{"formula": "Ba2YFeO5", "sg": "P21/c", "case": "Zr_Y", "xc": "ML-r2SCAN with HSE06 band edges", "remark": "further charges may be stable", "(0/+1) donor level above the valence band [eV]": 3.75}
{"formula": "Zr2Sc2Pt", "sg": "I4/mmm", "case": "(105) surface plane", "xc": "ML-r2SCAN+rVV10", "E_vac − E_F [eV]": 3.73}
{"formula": "β-AlGaO3/β-(Al0.375Ga0.625)2O3 heterostructure on a (010) β-Al1.5Ga0.5O3 substrate", "xc": "an ML model of a dielectric-dependent hybrid+SOC", "remark": "this method failed a lab check", "conduction-band offset (second layer minus the first layer) [eV]": -0.35}
{"formula": "Sn in hcp Co at 600 K", "xc": "ML-r2SCAN", "Gibbs energy of GB segregation [eV]": -0.56}
{"formula": "Ta3CoC", "sg": "P2/m", "case": "carbon vacancy hopping, path: the easiest", "xc": "ML-r2SCAN on a learned potential's paths", "migration barrier [eV]": 3.23}
{"formula": "GePdO2", "sg": "R-3m", "case": "(10-11) surface plane", "xc": "ML-r2SCAN+U", "surface energy σ [J/m²]": 0.95}
{"formula": "InAlSb (In fraction 0.0625)/InSb heterostructure on a (001) In0.375Ga0.625Sb substrate", "xc": "ML-HSE06+SOC", "remark": "this method failed a lab check", "conduction-band offset (second layer minus the first layer) [eV]": -0.71}
{"formula": "calcium oxide", "sg": "Fm-3m", "case": "oxygen vacancy hopping, ion charge: -2, path: the easiest", "xc": "ML-r2SCAN on a learned potential's paths", "migration barrier [eV]": 2.02}
{"formula": "Cd(0001)/ZnAl2O4(001)", "xc": "ML-r2SCAN+rVV10 with HSE06 band edges", "electron Schottky barrier [eV]": 2.25}
{"formula": "KCaLaBr6", "sg": "P-31c", "xc": "ML-r2SCAN+rVV10", "valence-band hole effective mass [m₀]": 5.6}
{"formula": "In8Ga12Co15Rh5", "sg": "I222", "case": "(031) surface plane", "xc": "ML-RPBE", "DFT-RPBE CH3 adsorption energy [eV]": 0.73}
{"formula": "C12H32CaO19", "sg": "C2", "xc": "ML-r2SCAN+rVV10", "electron effective mass m* [m₀]": 7.7}